Estimates, from a fitted model

Columns: ML-estimated static dielectric constant; ML-estimated mean atomic volume [Å³/atom]; ML-estimated band gap [eV]; ML-estimated formation enthalpy [eV atom⁻¹]; ML-estimated bulk modulus [GPa]
FeDyS3 20.2 19.12 0.80 -1.45 80
CuF (copper fluoride) 7.8 13.38 2.63 -1.20 62
Co₂.₄Fe₀.₆O₄ (cobalt iron oxide) 12.9 9.77 1.38 -1.43 200
Gd₃Sc₂Al₃Ga₆O₂₁ 13.8 11.24 5.42 -3.12 180
BaNa2Nb2O7 52 13.50 3.37 -2.86 100
TiNb₂ZnO₈ (titanium niobium zinc oxide) 28.0 11.36 3.39 -2.81 170
Ca₉Ge₃P₉N₁₇ 14.3 13.31 3.28 -0.94 110
Sr₂Mg₂As₂O 17.8 21.6 1.57 -1.68 60
Tb₂SiB₂O₈ 10.0 10.42 6.87 -3.39 180
Dy₄Si₂Se₃O₇ 14.4 15.16 2.97 -3.13 120
Lu0.35VBi0.65Se4 31.1 24.4 0.51 -0.70 42
Li6SiC3O11 5.8 9.99 7.23 -2.23 44
Mn₂CoWO₆ (manganese cobalt tungsten oxide) 19.6 11.21 2.25 -1.99 140
TaPrSe₂PdO₁₀ 12.2 14.73 2.59 -1.88 58
Ge₃P₄ 15.2 20.5 1.15 -0.09 52
K₃EuBr₆ (potassium europium bromide) 5.8 36.6 2.57 -2.03 15
K₄Na₂H₁₈PdCl₂O₂₀ 5.2 11.20 3.00 -1.06 22
tetragonal LiErSnO₄ (lithium erbium tin oxide) (I-4) 13.4 12.10 4.68 -2.76 120
Li₇Cl₃O₂ 9.7 12.41 6.99 -2.08 50
Mg₀.₅₃Zn₀.₄₇O (magnesium zinc oxide) 8.8 10.97 4.65 -2.48 140
La₀.₉₈Sr₀.₀₂CoO₃ (lanthanum strontium cobalt oxide) 23.9 11.16 0.48 -2.57 150
Sr₃Ta₃GaO₁₂ (strontium tantalum gallium oxide) 26.7 13.26 4.36 -3.17 130
Cd₀.₉₈Mg₀.₀₂As₂ (cadmium magnesium arsenide) 17.2 25.1 1.06 -0.09 44
Er₂ZnTe₂Se₂O₁₄ 10.6 13.85 3.85 -1.87 65
CsTa₀.₉₉₉Nb₀.₀₀₁O₃ (cesium tantalum niobium oxide) 158 17.34 3.78 -2.87 66
cubic Si₀.₁TePb₀.₉ (Fm-3m) 355 32.7 0.36 -0.33 40
ZrW₂S₈ (zirconium tungsten sulfide) 11.1 25.7 1.66 -0.76 25
Ba₀.₉₅Mg₀.₀₅MoO₄ (barium magnesium molybdenum oxide) 9.2 16.49 4.36 -2.66 56
Ni₄DyB₃O₁₀ 9.5 9.60 3.76 -2.23 170
tetragonal Ga₂Cd₂S₅ (gallium cadmium sulfide) (P4₁2₁2) 10.2 22.3 3.04 -0.84 52
Ti₀.₂₅Zr₀.₂₃₇₅Ru₀.₀₁₂₅Hf₀.₂₅Si₀.₂₅O₂ 19.5 10.99 3.73 -3.45 200
PrSmO₃ (praseodymium samarium oxide) 24.9 15.35 4.70 -3.76 140